Approximate values from a learned model (not first-principles results):

Calculations on Li2CePuAl2Hg3Se10 (space group P2/m) with ML-HSE06+D3 yield an energy of formation of -1.1 eV/atom.

Calculations on PdTi5Si12O36 (space group C2) with ML-r²SCAN0 yield an energy of formation of -3.0 eV/atom.

With ML-DFT (r2SCAN), we obtain for HoS5 (space group P2_1/m) an energy of formation of -0.9 eV/atom.

With ML-DFT (r2SCAN), we obtain for Ba3Zn16Ni2Rh4 (space group R-3m) an energy of formation of -0.3 eV/atom.